Estimated by a model fitted to DFT

1. SiC (space group P63mc), interstitial W diffusion, 4H, charge +1: surrogate r2SCAN long-range migration barrier 2.51 eV